ML estimates for possibly hypothetical materials (not first-principles results)

RbTlAg$_{2}$S$_{6}$ (No. 53) / ML-r²SCAN + spin-orbit coupling / valence-band spin splitting Δ$_{v}$ 0.00 meV
C$_{26}$H$_{32}$F$_{2}$S$_{2}$ (No. 2) / ML-r²SCAN + spin-orbit coupling / valence-band spin splitting Δ$_{v}$ 0.00 meV
Ca3Ga2N4 (P21/c) / ML-r²SCAN + spin-orbit coupling / valence-band spin splitting Δ$_{v}$ 0.00 meV
K$_{2}$YScSnS$_{6}$ (No. 141) / ML-r²SCAN + spin-orbit coupling / valence-band spin splitting Δ$_{v}$ 0.00 meV